Estimated by a model fitted to DFT

surrogate r²SCAN+rVV10 gives a RuGa2(111)/Ba3As2O8(01-12) stack a work of separation of 0.85 J m-2.